Hf3Pd2RhZr3 (space group P-62m, No. 189) by ML-DFT-r2SCAN -> ħω_p 3.00 eV